Machine-learning estimates, not calculations

estimated HSE06 run on monoclinic hafnium oxide [No. 14], nearest-neighbor Sc_Hf–N_O pair finished: E_bind (positive means attraction) for N_O (q = +5) + Sc_Hf (q = 0) → (N_O–Sc_Hf) (q = +5) = 1.49 eV